R-3m Bi2Te2S(0001) on F-43m AlAs(100) | ML-r2SCAN+rVV10 (remark: this method failed a lab check) | work of interfacial separation 0.37 J m⁻²
Pnma Sb2S3(100) on R-3c MgCO3(10-14) | ML-r2SCAN+rVV10 (remark: this method failed a lab check) | work of interfacial separation 0.26 J m⁻²
Fm-3m MgSe(100) on P4/mmm TiAlN2(001) [rock salt (100)] | ML-r2SCAN+rVV10 (remark: this method failed a lab check) | work of interfacial separation 1.04 J m⁻²
film of KNdS₂ (101̄4) on K₂HgO₂ (001) | ML-r2SCAN+rVV10 (remark: this method failed a lab check) | work of interfacial separation 0.55 J m⁻²
Fm-3m MgS(100) on P42/mnm FeF2(101) | ML-r2SCAN+rVV10 (remark: this method failed a lab check) | work of interfacial separation 1.01 J m⁻²
film of ScAuSn (100) on Mg₃Sb₂ (101̄1), lattice match 2 | ML-r2SCAN+rVV10 (remark: this method failed a lab check) | work of interfacial separation 1.13 J m⁻²
film of Cu (111) on ScPd₃ (111) | ML-r2SCAN+rVV10 (remark: this method failed a lab check) | work of interfacial separation 3.47 J m⁻²
I-42d CuBS2(101) on Pca21 ZrO2(110) | ML-r2SCAN+rVV10 (remark: this method failed a lab check) | work of interfacial separation 1.28 J m⁻²
film of LaCrO₃ (100) on CdO (100) | ML-r2SCAN+rVV10 (remark: this method failed a lab check) | work of interfacial separation 1.39 J m⁻²
film of Cs (110) on Rb₂Te (110) | ML-r2SCAN+rVV10 (remark: this method failed a lab check) | work of interfacial separation 0.22 J m⁻²
film of K₂MgH₄ (001) on rhombohedral InSe (0001) | ML-r2SCAN+rVV10 (remark: this method failed a lab check) | work of interfacial separation 0.20 J m⁻²
film of GaSb (110) on Cs (110) | ML-r2SCAN+rVV10 (remark: this method failed a lab check) | work of interfacial separation 0.70 J m⁻²
R-3m KTbS2(10-14) on P42/nmc Zn3P2(100) | ML-r2SCAN+rVV10 (remark: this method failed a lab check) | work of interfacial separation 0.73 J m⁻²
film of Mo₂GaC (101̄0) on BeO (112̄0) | ML-r2SCAN+rVV10 (remark: this method failed a lab check) | work of interfacial separation 0.48 J m⁻²
film of LaGaO₃ (100) on WC (101̄1) | ML-r2SCAN+rVV10 (remark: this method failed a lab check) | work of interfacial separation 2.61 J m⁻²
R-3m Cs2O(0001) on Fm-3m NaCl(100) | ML-r2SCAN+rVV10 (remark: this method failed a lab check) | work of interfacial separation 0.12 J m⁻²
film of trigonal GeO₂ (011̄1) on Bi₂O₂Se (101), lattice match 2 | ML-r2SCAN+rVV10 (remark: this method failed a lab check) | work of interfacial separation 1.07 J m⁻²
film of Sr₄As₂O (110) on Sb₂TeSe₂ (0001) | ML-r2SCAN+rVV10 (remark: this method failed a lab check) | work of interfacial separation 0.50 J m⁻²
film of ZnSb₂O₆ (100) on LiCl (100) | ML-r2SCAN+rVV10 (remark: this method failed a lab check) | work of interfacial separation 0.48 J m⁻²
film of KErS₂ (0001) on YGe (010) | ML-r2SCAN+rVV10 (remark: this method failed a lab check) | work of interfacial separation 0.41 J m⁻²
P63/mmc Ho(10-10) on P63/mmc MoSe2(0001) | ML-r2SCAN+rVV10 (remark: this method failed a lab check) | work of interfacial separation 1.44 J m⁻²
film of CaNb₂O₄ (010) on BaAl₂O₄ (0001) | ML-r2SCAN+rVV10 (remark: this method failed a lab check) | work of interfacial separation 2.24 J m⁻²
film of TiAl₃ (112) on CdF₂ (111) | ML-r2SCAN+rVV10 (remark: this method failed a lab check) | work of interfacial separation 1.34 J m⁻²
film of trigonal SiO₂ (101̄0) on RuNi₃ (111) (Pm3̄m) | ML-r2SCAN+rVV10 (remark: this method failed a lab check) | work of interfacial separation 2.94 J m⁻²
R3m MoS2(0001) on Cmc21 K2S3(110) | ML-r2SCAN+rVV10 (remark: this method failed a lab check) | work of interfacial separation 0.25 J m⁻²
Fm-3m KBr(100) on P63/mmc Ti2AlC(0001) | ML-r2SCAN+rVV10 (remark: this method failed a lab check) | work of interfacial separation 0.92 J m⁻²
film of Li₂CN₂ (101) on SrTe (100) | ML-r2SCAN+rVV10 (remark: this method failed a lab check) | work of interfacial separation 0.42 J m⁻²
film of LaGaO₃ (100) on VN (100) | ML-r2SCAN+rVV10 (remark: this method failed a lab check) | work of interfacial separation 1.55 J m⁻²
film of Ti₅Te₄ (110) on MoN (112̄0) | ML-r2SCAN+rVV10 (remark: this method failed a lab check) | work of interfacial separation 1.95 J m⁻²
film of CaTiO₃ (100) on YScO₃ (001), lattice match 2 | ML-r2SCAN+rVV10 (remark: this method failed a lab check) | work of interfacial separation 2.96 J m⁻²
film of Cr₅B₃ (001) on NdSb (100) | ML-r2SCAN+rVV10 (remark: this method failed a lab check) | work of interfacial separation 2.78 J m⁻²
film of Sb₂Te₃ (0001) on Sc₂O₂S (0001) | ML-r2SCAN+rVV10 (remark: this method failed a lab check) | work of interfacial separation 0.29 J m⁻²